Estimated by a model fitted to DFT

{"formula": "HfTe2 (0001) (P-3m1)/InN (10-10) (P63mc)", "xc": "estimated r²SCAN+rVV10", "remark": "this method failed a lab check: work of separation", "work of separation [J/m²]": 0.5}
{"formula": "R-3m NaYS2(10-14) on Pnma LaScO3(001)", "xc": "estimated r²SCAN+rVV10", "work of separation [J/m²]": 1}
{"formula": "Pnma Cr3C2(001) on C2/c Ta6S(001)", "xc": "estimated r²SCAN+rVV10", "work of separation [J/m²]": 4.7}
{"formula": "AlB2 (0001) (P6/mmm)/MgBr2 (0001) (P-3m1)", "xc": "estimated r²SCAN+rVV10", "remark": "this method failed a lab check: work of separation", "work of separation [J/m²]": 0.2}
{"formula": "YOF (0001) (R-3m)/BAs (111)B (F-43m)", "xc": "estimated r²SCAN+rVV10", "work of separation [J/m²]": 0.4}
{"formula": "Re (0001) coating on antifluorite-type Li2O (110)", "xc": "estimated r²SCAN+rVV10", "remark": "this method failed a lab check: a work of adhesion's change between two substrates", "work of separation [J/m²]": 1.4}
{"formula": "P42/mnm MgF2(100) on Cmc21 Bi2SiO5(110)", "xc": "estimated r²SCAN+rVV10", "work of separation [J/m²]": 0.2}
{"formula": "NbP (001) (I41md)/CuS (0001) (P63/mmc)", "xc": "estimated r²SCAN+rVV10", "work of separation [J/m²]": 3.5}
{"formula": "Zr5Al3C (10-10) (P63/mcm)/CaSnO3 (001) (Pnma)", "xc": "estimated r²SCAN+rVV10", "remark": "this method failed a lab check: work of separation", "work of separation [J/m²]": 3.7}
{"formula": "Fm-3m ZrN(100) on P63/mmc Ho(0001)", "xc": "estimated r²SCAN+rVV10", "work of separation [J/m²]": 2.3}
{"formula": "P63/mcm Y5Ge3(10-10) on P42/ncm AuI(001)", "xc": "estimated r²SCAN+rVV10", "remark": "this method failed a lab check: work of separation", "work of separation [J/m²]": 1.8}
{"formula": "Fm-3m HgPo(100) on Pnma IrSi(011)", "xc": "estimated r²SCAN+rVV10", "work of separation [J/m²]": 1.5}
{"formula": "TiAlN2 (001) (P4/mmm) [rock salt (100)]/NiSi3P4 (102) (I-42m)", "xc": "estimated r²SCAN+rVV10", "remark": "this method failed a lab check: work of separation", "work of separation [J/m²]": 1.9}
{"formula": "Fm-3m Ag(100) on Fm-3m Co(100)", "xc": "estimated r²SCAN+rVV10", "work of separation [J/m²]": 2.9}
{"formula": "Pm-3m SrTiO3(100) on Pnma CaZrO3(100)", "xc": "estimated r²SCAN+rVV10", "work of separation [J/m²]": 1.5}
{"formula": "Rh (110) (Fm-3m)/LuRh2 (111) (Fd-3m)", "xc": "estimated r²SCAN+rVV10", "work of separation [J/m²]": 4.3}
{"formula": "RbLuO2 (10-14) (R-3m)/Ca2PI (10-14) (R-3m)", "xc": "estimated r²SCAN+rVV10", "work of separation [J/m²]": 0.6}
{"formula": "HfB2 (11-20) (P6/mmm)/TiGa3 (001) (I4/mmm)", "xc": "estimated r²SCAN+rVV10", "work of separation [J/m²]": 3.9}
{"formula": "Mo3Ga (111) (Pm-3n)/PdGa (100) (P213)", "xc": "estimated r²SCAN+rVV10", "work of separation [J/m²]": 3.4}
{"formula": "DyH2 (111) (Fm-3m)/W (100) (Im-3m)", "xc": "estimated r²SCAN+rVV10", "work of separation [J/m²]": 3}
{"formula": "Hf2Ge (112) (I4/mcm)/PtS2 (0001) (P-3m1)", "xc": "estimated r²SCAN+rVV10", "remark": "this method failed a lab check: work of separation", "work of separation [J/m²]": 2.5}
{"formula": "F-43m ScAuSn(110) on P4mm BaTiO3(110)", "xc": "estimated r²SCAN+rVV10", "work of separation [J/m²]": 1.6}
{"formula": "Pt6Si5 (001) (P21/m)/CdS (110) (F-43m)", "xc": "estimated r²SCAN+rVV10", "remark": "this method failed a lab check: work of separation", "work of separation [J/m²]": 1.1}
{"formula": "Pd5B2 (201) (C2/c)/Ru4Si3 (010) (Pnma)", "xc": "estimated r²SCAN+rVV10", "work of separation [J/m²]": 3.6}
{"formula": "WSi2 (101) (I4/mmm)/ZnGa2O4 (100) (Fd-3m)", "xc": "estimated r²SCAN+rVV10", "remark": "this method failed a lab check: work of separation", "work of separation [J/m²]": 2.4}
{"formula": "Cs (111) (Im-3m)/V2AlC (0001) (P63/mmc)", "xc": "estimated r²SCAN+rVV10", "work of separation [J/m²]": 0.9}
{"formula": "P4/mmm MnPt(110) on P4mm BaTiO3(110)", "xc": "estimated r²SCAN+rVV10", "remark": "this method failed a lab check: work of separation", "work of separation [J/m²]": 1.5}
{"formula": "P63/mmc GaS(0001) on F-43m InAs(110)", "xc": "estimated r²SCAN+rVV10", "work of separation [J/m²]": 0.2}
{"formula": "Co2MnSn (100) (Fm-3m)/Au (111) (Fm-3m)", "xc": "estimated r²SCAN+rVV10", "work of separation [J/m²]": 3.1}
{"formula": "Ni (111) coating on antifluorite-type Na2O (110)", "xc": "estimated r²SCAN+rVV10", "remark": "this method failed a lab check: a work of adhesion's change between two substrates", "work of separation [J/m²]": 1.3}
{"formula": "YIr2 (100) (Fd-3m)/AuSn (0001) (P63/mmc)", "xc": "estimated r²SCAN+rVV10", "work of separation [J/m²]": 3.3}
{"formula": "I4/mmm VNi3(001) on P4/mbm Mo3B2(100)", "xc": "estimated r²SCAN+rVV10", "work of separation [J/m²]": 5.5}